Source of all values: a machine-learned model estimating the named method's output, not calculations or measurements. Some random noise has been added.

The total binding energy (energy released on assembling the neutral cluster from isolated neutral defects) obtained with surrogate HSE06 for the N2Sb2V complex in Ge is about 6.3 eV.
What does surrogate r2SCAN give for the relaxed separation work (lower of the values for leaving the impurity on the film or on the substrate) of the Ag(111)/CaMoO4(112) (scheelite structure) interface with a sheet density of 2.0e14 C atoms per cm² (remark: not checked against measurements)? 0.47 J/m2.
In surrogate r2SCAN, the interfacial segregation energy (energy at the preferred interface site, taking the semiconductor interior as zero) associated with Mg substituting for Si at the boundary between Si(111) and a film of RhGa (relaxed from COD 1540930) (remark: an idealized interface) is about -3.5 eV.
The binding energy (energy released when two neutral defects form a neutral pair) that surrogate HSE06 assigns to a pair of adjacent defects in rutile GeO2 comprising an extra Ni atom between lattice sites and substitutional H on the O site is 3.74 eV.
We report the surrogate r2SCAN+rVV10 relaxed work of separation for the interface between V(110) and rock salt-type HfC(110) containing S at a dose of 6.6e14 cm^-2 (remark: this method has passed no lab check, and failed one on pairs that react) as about 3.2 J/m2.
Here the impurity-modified work of separation for ZrSiO4(100) (zircon structure) coated with Pt(001), with 8.2 atoms/nm² of C at the boundary (remark: this method failed a lab check: a work of adhesion's change between two substrates) is given by surrogate r2SCAN+rVV10 as about 1.16 J/m².
Modelling the first-neighbour pair formed by one W atom in place of a host Si atom and Ni occupying one Si site in zircon, ZrSiO4 with surrogate HSE06, one finds that the pair dissociation energy (energy needed to split the neutral pair into isolated neutral defects) is about 2.6 eV.
When the Sn(100)-on-Fe2P-type Pd2Si(10-11) interface carrying S at 10.2 atoms per nm² (remark: not checked against measurements) is treated with surrogate r2SCAN, the relaxed work of separation (cost per unit area of detaching the film, with the impurity on the more favourable face) is 1.0 J/m2.
With surrogate HSE06, the pair binding strength (energy by which the neutral pair lies below its separate neutral constituents) for SnO2 containing one Pd atom in an interstitial position and C occupying one O site as nearest neighbours is 3.1 eV.
Checked the surrogate r2SCAN+rVV10 interfacial work of separation for the interface between Cu(001) and aluminium diboride-type ScB2(10-11) containing Mg at an areal density of 4.8 nm^-2 (remark: this method has passed no lab check, and failed one on pairs that react) and got 2.92 J/m².
For a system consisting of the O interstitial at an interface site in the Er5Si3/Si(001) stack (remark: an idealized interface), the surrogate r2SCAN bulk-to-interface transfer energy (dopant energy at the best interface site minus that in the semiconductor) is -1.5 eV.
